Estimates, from a fitted model

# ML-estimated formation enthalpy [eV/atom]; ML-estimated highest optical phonon frequency [cm⁻¹]; ML-estimated bulk modulus B [GPa]
B2N2O2: -1.22, 2006, 26.3
GdAl3: -0.45, 325, 73
Au2N6: 0.81, 2015, 16.4
Ag8Sn4Te9: -0.19, 157, 36.5
CsNdSe2: -1.99, 168, 36.4
NaClF4: -1.46, 670, 17.6
SrCoP8O22: -2.44, 1358, 50.0
CuCr1.72Ti0.28Se4: -0.70, 302, 81
EuIr2: -0.58, 183, 174
SrY2CoTe5: -1.34, 205, 42.6
Zn5Si3: -0.03, 311, 78
Ca0.4Sr0.6TeO4: -2.04, 775, 82
CuI2: -0.23, 184, 17.6
MoC0.8559Si0.151: -0.21, 728, 309
In1.1Pd0.9: -0.60, 185, 113
LiBTe2: -0.34, 594, 39.3